Approximate values from a learned model for known or invented materials (not calculations).

ML-r2SCAN+rVV10 with HSE06 band edges predicts that a film of Au (001) on Nb2O5 (100) (B-type pentoxide type) has an n-type Schottky barrier height of 0.42 eV.

ML-r2SCAN+rVV10 with HSE06 band edges gives a film of Co (0001) on C (001) (diamond structure) an n-type Schottky barrier height of 4.37 eV.

ML-r2SCAN+rVV10 with HSE06 band edges gives a film of Ga (010) on KCl (110) (rock salt type) an n-type Schottky barrier height of 2.83 eV.

ML-r2SCAN+rVV10 with HSE06 band edges gives a film of Ce (111) on LiGaO2 (010) (β-NaFeO2 type) an n-type Schottky barrier height of 0.72 eV.

ML-r2SCAN+rVV10 with HSE06 band edges gives Pt(001) on C(110) (diamond structure) an n-type Schottky barrier height of 3.99 eV.

ML-r2SCAN+rVV10 with HSE06 band edges predicts that a film of Cu (001) on CaTiO3 (100) (orthorhombic perovskite type) has an n-type Schottky barrier height of 0.18 eV.

ML-r2SCAN+rVV10 with HSE06 band edges predicts that a film of Tl (0001) on KMgF3 (110) (cubic perovskite type) has an n-type Schottky barrier height of 2.87 eV.

ML-r2SCAN+rVV10 with HSE06 band edges predicts that W(110) on Sc2Si2O7(111) (thortveitite structure) has an n-type Schottky barrier height of 2.01 eV.

ML-r2SCAN+rVV10 with HSE06 band edges predicts that a film of Cu3Au (111) on Li3PO4 (010) (lithiophosphate type) has an n-type Schottky barrier height of 4.56 eV.

ML-r2SCAN+rVV10 with HSE06 band edges gives Fe(110) on CuAlO2(01−12) (delafossite structure) an n-type Schottky barrier height of 1.74 eV.

ML-r2SCAN+rVV10 with HSE06 band edges gives Pt(001) on SrF2(111) (fluorite structure) an n-type Schottky barrier height of 4.63 eV.

ML-r2SCAN+rVV10 with HSE06 band edges gives Ni(111) on LaScO3(001) (orthorhombic perovskite structure) an n-type Schottky barrier height of 2.46 eV.

ML-r2SCAN+rVV10 with HSE06 band edges gives Mo(110) on BaF2(111) (fluorite structure) an n-type Schottky barrier height of 2.72 eV.

ML-r2SCAN+rVV10 with HSE06 band edges predicts that a film of Ba (110) on Ta2O5 (110) (B-type pentoxide type) has an n-type Schottky barrier height of 0.51 eV.

ML-r2SCAN+rVV10 with HSE06 band edges predicts that a film of W (110) on Al2SiO5 (001) (andalusite type) has an n-type Schottky barrier height of 3.39 eV.

ML-r2SCAN+rVV10 with HSE06 band edges predicts that a film of Os (0001) on ThO2 (111) (fluorite type) has an n-type Schottky barrier height of 2.70 eV.